Estimated by a model fitted to DFT

zinc-blende ZnS, cadmium replacing zinc next to hafnium replacing zinc by ML-DFT-HSE06 => E_bind for Cd_Zn⁰ + Hf_Zn⁺¹ → (Cd_Zn–Hf_Zn)⁺¹ (isolated defects minus complex) 0.17 eV
θ-Al2O3 (C2/m), N on O's site next to interstitial K by ML-estimated DFT-HSE06 (remark: shallow levels aren't counted) => ε(+1/0) − Ev 1.91 eV
ZnSe, potassium replacing zinc next to hydrogen at an interstitial site by ML-estimated DFT-HSE06 => E_bind for K_Zn⁻¹ + H_i⁺¹ → (K_Zn–H_i)⁰ (isolated defects minus complex) 0.91 eV
rutile TiO2 (P4_2/mnm), aluminum replacing titanium next to scandium replacing titanium by surrogate DFT-HSE06 (remark: shallow levels aren't counted) => Ec − ε(+1/0) 3.02 eV